Estimated by a model fitted to DFT

Calculations on the Nb3Au(100) [Pm-3n]/TiTc(111) [Pm-3m] interface with ML-estimated r2SCAN+rVV10 yield an interface separation energy of 5.21 J m⁻².

Calculations on the SiO2(100) [I-42d]/KI(100) [Fm-3m] interface with ML-estimated r2SCAN+rVV10 yield an interface separation energy of 0.75 J m⁻².

Calculations on the ZnGa2O4(100) [Fd-3m]/Pb2OClF(010) [Cmme] interface with ML-estimated r2SCAN+rVV10 yield an interface separation energy of 0.97 J m⁻².

Calculations on the fluorite-type CeO2(110)/Ba(110) interface with ML-estimated r2SCAN+rVV10 (remark: this method failed a lab check: a work of adhesion's change between two substrates) yield a work of interfacial separation per unit area of 1.91 J m⁻².